{"formula": "rhombohedral Sr₃Pd₈Zn", "sg": "R3̄m", "xc": "ML-r2SCAN", "unscreened plasma energy of free electrons [eV]": 2.75}